## Na$_{2}$Ni$_{3}$Cl$_{8}$ (space group R$\bar{3}$m)
ML-r²SCAN+U+rVV10 shifted to the HSE06 gap results
refractive index at 589 nm (across c): 1.8

## RaBiSe3 (space group P21)
ML-r²SCAN shifted to the HSE06 gap results
efficiency of an ideal solar cell 0.5 μm thick by direct absorption: 25 %